Approximate values from a learned model for materials that may not exist (not calculations)

Crystal & Functional & Remark & Energy of formation [eV atom⁻¹] \\
\hline
Hf$_{0.86}$Mg$_{0.14}$O$_{0.949}$N$_{0.607}$ glass & ML-r²SCAN+rVV10 & a learned potential made the glass & -2.83 \\
amorphous As53Sb10Ge37 & ML-r²SCAN+rVV10 & a learned potential made the glass & 0.10 \\
amorphous Si32Ge41Se3Te24 & ML-r²SCAN+rVV10 & a learned potential made the glass & 0.12 \\
Si$_{34}$N$_{41}$H$_{25}$ glass (2.561 g/cc) & ML-r²SCAN+rVV10 & a learned potential made the glass & -0.76 \\
Si$_{40}$B$_{26}$H$_{34}$ glass (2.183 g/cc) & ML-r²SCAN+rVV10 & a learned potential made the glass & 0.20 \\
56.3SiO$_2$·19.8Y$_2$O$_3$·24TeO$_2$ glass & ML-r²SCAN+rVV10 & a learned potential made the glass & -2.88 \\
glassy Ni$_{66}$Pd$_{34}$ & ML-r2SCAN meta-GGA & a learned potential made the glass & 0.18 \\
amorphous Co36Hf32Zr32 oxide & ML-r²SCAN+rVV10 & a learned potential made the glass & -3.17 \\
53.2MgO·31.2SiO$_2$·15.6Al$_2$O$_3$ glass & ML-r²SCAN+rVV10 & a learned potential made the glass & -3.05 \\
amorphous Ti51Hf18In16Sr15 oxide & ML-r²SCAN+rVV10 & a learned potential made the glass & -3.25 \\
amorphous Nb72Ca28 oxide & ML-r²SCAN+rVV10 & a learned potential made the glass & -3.00 \\
60.2ZrO$_2$·20.5La$_2$O$_3$·19.3TiO$_2$ glass & ML-r²SCAN+rVV10 & a learned potential made the glass & -3.68 \\
72.6TiO$_2$·27.4Al$_2$O$_3$ glass & ML-r²SCAN+rVV10 & a learned potential made the glass & -3.26 \\
glassy Ni$_{46}$Mg$_{28}$Hf$_{26}$ & ML-r2SCAN meta-GGA & a learned potential made the glass & -0.23 \\
39.1In$_2$O$_3$·17.2Ga$_2$O$_3$·31.2SiO$_2$·12.5ZrO$_2$ glass & ML-r²SCAN+rVV10 & a learned potential made the glass & -2.25 \\
In$_{29}$Ge$_{71}$ glass & ML-r²SCAN+rVV10 & a learned potential made the glass & 0.11 \\
amorphous Zr50Ti43Si7 oxide & ML-r²SCAN+rVV10 & a learned potential made the glass & -3.46 \\
Ge$_7$As$_{11}$Sb$_{25}$Te$_{57}$ glass & ML-r²SCAN+rVV10 & a learned potential made the glass & 0.04 \\
Si$_{33}$B$_{67}$ glass (2.421 g/cc) & ML-r²SCAN+rVV10 & a learned potential made the glass & 0.29 \\
P$_{20}$S$_{80}$ glass & ML-r²SCAN+rVV10 & a learned potential made the glass & -0.09 \\
amorphous Co57Zn32Si11 oxide & ML-r²SCAN+rVV10 & a learned potential made the glass & -1.84 \\
amorphous Si56La44 oxide & ML-r²SCAN+rVV10 & a learned potential made the glass & -3.38 \\
Ge$_{61}$Se$_{26}$S$_{13}$ glass & ML-r²SCAN+rVV10 & a learned potential made the glass & -0.04 \\
82.6ZrO$_2$·8.7Al$_2$O$_3$·8.7HfO$_2$ glass & ML-r²SCAN+rVV10 & a learned potential made the glass & -3.61 \\